# Values estimated by a neural network for known or invented materials (not simulated directly)

1. C21H19P [P1]: ML-DFT (r2SCAN) elastic shear modulus 3.97 GPa
2. GaGePo [R-3m], Ga migration by the vacancy mechanism, path: the easiest: ML-r²SCAN on a learned potential's paths diffusion barrier 1.06 eV